Values estimated by a neural network for possibly hypothetical materials (not first-principles results)

When In0.375Ga0.625As/In0.75Al0.25P on InP(001) is calculated with ML-HSE06 with spin–orbit coupling (remark: this method failed a lab check), the conduction band discontinuity ΔEc (positive if higher in In0.75Al0.25P) is 0.63 eV. We ran ML-DFT (r2SCAN) on HgIn2GeAs4 (I-42m, No. 121) and found that its estimated VBM–CBM gap is 0.00 eV.